Within ML-r²SCAN+rVV10 with HSE06 band edges, L12 TmIn3(110)/hexagonal ZnO(11-20) (remark: this method failed a lab check; 4f levels left out) is found to have an n-type Schottky barrier of -0.06 eV.
Within ML-r²SCAN+rVV10 with HSE06 band edges, body-centered cubic V(110)/hexagonal CaAgAs(10-10) (remark: this method failed a lab check) is found to have an n-type Schottky barrier of -0.13 eV.
B2 NdZn(100)/orthorhombic Sb2S3(100) was studied in ML-r²SCAN+rVV10 with HSE06 band edges (remark: this method failed a lab check; 4f levels left out), where its n-type Schottky barrier equals 0.48 eV.
Within ML-r²SCAN+rVV10 with HSE06 band edges, hexagonal AuSn(10-11)/zircon GdVO4(110) (remark: this method failed a lab check; 4f levels left out) is found to have an n-type Schottky barrier of 0.42 eV.